Surrogate-model predictions

HfO2, vacancy-assisted Ag on Hf sites (with V_Hf) with charge -6, monoclinic | ML-HSE06 | migration barrier 2.51 eV
TiO2, interstitial Al atom carrying total charge +1, anatase | surrogate r2SCAN | migration barrier 1.37 eV